Estimates for ideal, clean interfaces

compound	method	remark	work of separation [J/m²]
Pt (111) (Fm-3m)/ZnSe (111)A (F-43m) interface	ML-estimated r2SCAN+rVV10	this method failed a lab check: work of separation	1.42
Sc2C (10-10) (P-3m1)/CuInSe2 (103) (I-42d) interface	ML-estimated r2SCAN+rVV10	this method failed a lab check: work of separation	2.59
Be(0001) on TiO2(110) (brookite structure)	ML-estimated r2SCAN+rVV10	this method failed a lab check: a work of adhesion's change between two substrates	0.89
Mo3Ga (110) (Pm-3n)/Mo3Al2C (110) (P4_132) interface	ML-estimated r2SCAN+rVV10	-	5.09
P-3m1 Cs2PtC2(11-20) on P63mc ZnO(10-10)	ML-estimated r2SCAN+rVV10	-	0.95
TiTc (100) (Pm-3m)/TaSb2 (10-1) (C2/m) interface	ML-estimated r2SCAN+rVV10	-	2.71
Pm-3n Mo3Ge(100) on P-3m1 CaZn2As2(0001)	ML-estimated r2SCAN+rVV10	this method failed a lab check: work of separation	2.46
Hf3Al3C5 (0001) (P6_3/mmc)/SnF4 (001) (I4/mmm) interface	ML-estimated r2SCAN+rVV10	this method failed a lab check: work of separation	3.81
FeAl6 (111) (Cmcm)/TmAu (100) (Pm-3m) interface	ML-estimated r2SCAN+rVV10	-	2.88
Pt (100) (Fm-3m)/Ti3B4 (001) (Immm) interface	ML-estimated r2SCAN+rVV10	-	5.89
Hf5Te4 (100) (I4/m)/RuO2 (110) (P4_2/mnm) interface	ML-estimated r2SCAN+rVV10	-	2.66
LaPb3 (100) (Pm-3m)/Ta4AlC3 (0001) (P6_3/mmc) interface	ML-estimated r2SCAN+rVV10	-	2.6